Source of all values: a machine-learned model estimating the named method's output, not calculations or measurements. Some random noise has been added.

ML-predicted HSE06 predicts the sequential binding energy (energy with which the preformed neutral cluster holds one further neutral interstitial) for an interstitial Mo atom bound to a single Be2V defect in silicon to be about 2.00 eV.
In this work, the work of separation (relaxed, with the impurity staying on whichever surface gives the lower energy) for Ag(111) on LaAlO3(10-14) (rhombohedral perovskite structure) with 4.9 atoms of O per square nanometre between them (remark: this method failed a lab check: a work of adhesion's change between two substrates) at the ML-predicted r2SCAN+rVV10 level is 1.4 J/m².
With exchange and correlation described by ML-predicted r2SCAN, the impurity-modified work of separation for Sn(100) deposited over 1.8 atoms/nm² of Si on rutile-type SnO2(101) (remark: not checked against measurements) is 0.2 J/m2.
This section concerns a film of Pd(001) on Si3N4(0001) (β-silicon nitride structure) with 12.0 C atoms per square nanometre at the interface (remark: this method failed its lab check), whose work of separation (relaxed separated slabs minus the joined interface, per unit area, with the impurity on its preferred side) in ML-predicted r2SCAN+rVV10 is 2.1 J/m2.
We consider an extra H atom between lattice sites in the interfacial region of TaC (rock salt)/Si(110) (remark: an idealized interface), for which the ML-predicted r2SCAN segregation energy (energy change on moving the dopant from inside the semiconductor to its most stable interface site) is -1.2 eV.
The ML-predicted r2SCAN+rVV10 relaxed adhesion energy (work per area to split the interface, minimized over which surface keeps the impurity) for the In(101)-on-Al-ended γ-LiAlO2-type LiAlO2(101) interface carrying an amount of Si equivalent to 0.89 ML (remark: this method failed a lab check: a work of adhesion's change between two substrates) is 1.2 J/m2.
